Approximate values from a learned model for materials that may not exist:

At the ML-DFT (r2SCAN) level, SnNiCa(101) (space group No. 62) shows a work function φ of 2.85 eV.